Estimated by a model fitted to DFT

α-quartz silicon dioxide, C-F pair (C(i)–F(O)) | ML-predicted HSE06 hybrid DFT | binding energy for neutral defects (> 0 is attractive): 3.51 eV
cubic indium sesquioxide, C-Si pair (C(i)–Si(In)) | surrogate HSE06 hybrid DFT | binding energy for EF = Ev + Eg/2 (> 0 is attractive): 0.4 eV